Estimates, from a fitted model

# ML-estimated energy gap [eV]; ML-estimated bulk modulus [GPa]; ML-estimated Debye θ [K]
KSi2BiO6, 4.09 46 348
TlSbTe1.9Se0.1, 0.27 32 161
Co0.8Ge0.2Te0.1S0.9, 0.57 90 358
Cu1.85Zn0.66Cd0.44Sn0.85Ge0.15S4.1, 1.47 70 293
Mg0.17Fe0.83O, 1.87 160 508
rubidium erbium mercury selenide RbErHgSe3, 2.39 31 160
BaAg2Ge0.6Si0.4As4, 0.82 53 218
GaAs0.97Bi0.03, 1.18 73 332
aluminum sulfide AlS, 2.64 32 323
magnesium gallium oxide Mg0.09Ga1.91O3, 5.08 190 561
GaN0.85As0.15, 2.21 160 554
Si3As3Rh, 1.24 110 424
Ag4Hg0.8Cd0.2Si2S7, 2.22 53 208
H9AuIN2O6, 2.92 18 216
Cs2MgS8Sn3, 2.61 23 191
Nd20Mo12Cl4F63, 2.19 77 288